Machine-learning estimates, not calculations

1. Si(110) with a Rh(110) overlayer: ML-estimated r²SCAN+rVV10 (remark: this method failed a lab check: work of separation) work of separation 5.4 J/m²
2. RbNdS2(10-14) with a Ta2Si(211) overlayer: ML-estimated r²SCAN+rVV10 (remark: this method failed a lab check: work of separation) work of separation 1.2 J/m²
3. TiRu(110) with a Cu(111) overlayer: ML-estimated r²SCAN+rVV10 work of separation 3.8 J/m²
4. SrTl(110) with a Mo2B(001) overlayer: ML-estimated r²SCAN+rVV10 work of separation 2.3 J/m²
5. Fd-3m ZrW2(100) on Pm-3n Nb3Sn(100): ML-estimated r²SCAN+rVV10 work of separation 5.6 J/m²
6. Te(10-10) with a RuB2(100) overlayer: ML-estimated r²SCAN+rVV10 (remark: this method failed a lab check: work of separation) work of separation 1.6 J/m²
7. La(001) on Ti-ended TiB2(0001) (aluminium diboride structure): ML-estimated r²SCAN+rVV10 (remark: this method has passed no lab check, and failed one on pairs that react) work of separation 2.6 J/m²
8. Ti6Ge5(010) with a ZrB12(100) overlayer: ML-estimated r²SCAN+rVV10 work of separation 3.2 J/m²
9. TiO(201) with a CuAl(11-2) overlayer: ML-estimated r²SCAN+rVV10 work of separation 2.3 J/m²
10. ZrGe2(010) with a Ru(10-10) overlayer: ML-estimated r²SCAN+rVV10 work of separation 4.4 J/m²
11. InN(11-20) with an Ag(110) overlayer: ML-estimated r²SCAN+rVV10 (remark: this method failed a lab check: work of separation) work of separation 1.4 J/m²
12. MgF2(110) with a MgAg(110) overlayer: ML-estimated r²SCAN+rVV10 (remark: this method failed a lab check: work of separation) work of separation 0.6 J/m²
13. P4132 Mo3Al2C(110) on P6222 NbSi2(10-10): ML-estimated r²SCAN+rVV10 work of separation 3.9 J/m²
14. P63/mmc MnAs(10-10) on I4/mmm Pt2Si(101): ML-estimated r²SCAN+rVV10 work of separation 1.8 J/m²
15. Pm-3n Cr3Si(110) on Fd-3m NdPt2(110): ML-estimated r²SCAN+rVV10 work of separation 4.2 J/m²
16. AgAlS2(103) with a Co2FeAl(110) overlayer: ML-estimated r²SCAN+rVV10 (remark: this method failed a lab check: work of separation) work of separation 1.8 J/m²
17. ThTe(110) with a LiGa(111) overlayer: ML-estimated r²SCAN+rVV10 work of separation 1.2 J/m²
18. AlSb(100) with an AlTi4N3(0001) overlayer: ML-estimated r²SCAN+rVV10 (remark: this method failed a lab check: work of separation) work of separation 2.9 J/m²
19. BeF2(10-11) with a MgSe2(110) overlayer: ML-estimated r²SCAN+rVV10 work of separation 1 J/m²
20. Pnma IrGe(011) on P63/mmc Cr2AlC(0001): ML-estimated r²SCAN+rVV10 work of separation 4 J/m²
21. Sr3SnO(100) with a CoPt(100) overlayer: ML-estimated r²SCAN+rVV10 work of separation 2.7 J/m²
22. Pm-3m NdHg(100) on Cmcm TiSi2(021): ML-estimated r²SCAN+rVV10 work of separation 2.8 J/m²
23. Dy(10-11) with a Ta2Se(001) overlayer: ML-estimated r²SCAN+rVV10 work of separation 1.6 J/m²
24. Fm-3m Cu(111) on P-3m1 MgBe2N2(0001): ML-estimated r²SCAN+rVV10 (remark: this method failed a lab check: work of separation) work of separation 1.1 J/m²
25. Sm2O2Te(103) with a Li(110) overlayer: ML-estimated r²SCAN+rVV10 (remark: this method failed a lab check: work of separation) work of separation 1.2 J/m²
26. Pd2Si(10-10) with an YGe(001) overlayer: ML-estimated r²SCAN+rVV10 work of separation 2.2 J/m²
27. InGaO3(0001) with a CuInSe2(101) overlayer: ML-estimated r²SCAN+rVV10 work of separation 1 J/m²
28. Pm-3m TmTl(100) on I-4 Cu2ZnSnS4(100): ML-estimated r²SCAN+rVV10 (remark: this method failed a lab check: work of separation) work of separation 3.3 J/m²
29. Zr(10-11) with a TiH2(101) overlayer: ML-estimated r²SCAN+rVV10 work of separation 2.8 J/m²
30. Cu2CdSnS4(001) with a HoRh(110) overlayer: ML-estimated r²SCAN+rVV10 (remark: this method failed a lab check: work of separation) work of separation 2.1 J/m²
31. Fm-3m ScSb(100) on P63/mmc Hf3Al3C5(0001): ML-estimated r²SCAN+rVV10 work of separation 1.8 J/m²
32. Ca2PI(10-14) with a tetragonal BaTiO3(100) overlayer: ML-estimated r²SCAN+rVV10 work of separation 1 J/m²